## Y4Ge3S12 in R3c, (11-20) surface, from the bulk band edges
ML-HSE06 results
VBM depth below vacuum: 7.02 eV

## NZP-type O24P6SrZr4, point defect Zr_Sr
ML-DD-RSH-CAM results
remark: further charges may be stable
transition level ε(0/+1) measured from the VBM: 5.93 eV

## CaS(100) (Fm-3m) with a NbSe2(0001) (P63/mmc) overlayer
ML-r2SCAN+rVV10 results
remark: this method failed a lab check
interface separation energy: 0.42 J m-2

## monoclinic F8HgMgMn2 in P21/c, #14
ML-r2SCAN+U results
remark: without LO-TO splitting
highest optical phonon frequency at Γ: 497 1/cm

## monoclinic Cr5Rh6Sb in C2/m, #12
ML-r2SCAN results
ħω_p: 2.50 eV

## tetragonal AlAuHg2S4 in I-42m, #121
ML-LDA results
E_f: -0.39 eV/atom

## orthorhombic F4H6LiO2Ta4V in P212121, #19
ML-HSE06 results
estimated VBM–CBM gap: 1.61 eV

## Al2NbO5 in P21/c, Al on Nb's site
ML-r2SCAN with HSE06 band edges results
remark: further charges may be stable
transition level ε(-1/0) measured from the VBM: 0.91 eV

## a-(Ti0.72Hf0.23Si0.05)O2
ML-r2SCAN results
remark: a learned potential made the glass
total dielectric constant (electronic + ionic): 25.0

## monoclinic BiGdO4 in P21/c, #14
ML-r2SCAN results
modulus of elasticity in shear: 60 GPa

## Nd8Ti3SbS4 in R-3m
ML-r2SCAN+rVV10 results
E_f: -1.25 eV/atom

## monoclinic Gd2Ni2O5 in P21/m, #11
ML-r2SCAN+rVV10 results
incompressibility: 147 GPa

## rhombohedral C2Ca4Hf3O18Sn2 in R3m, #160, at 300 kelvin
ML-r2SCAN results
monoisotopic lattice thermal conductivity: 2.21 W m⁻¹ K⁻¹

## a-Si-Al-Y-O (cation ratio Si:Al:Y = 58:33:9)
ML-r2SCAN+rVV10 results
remark: a learned potential made the glass
elastic modulus: 83 GPa

## monoclinic Ca12Mn3Y in C2/m, #12
ML-r2SCAN results
ħω_p: 1.91 eV

## trigonal Ce2Cs3ScTe6 in P3m1, #156, point defect Va_Cs
ML-HSE06 results
remark: further charges may be stable
transition level ε(-1/0) measured from the VBM: 0.46 eV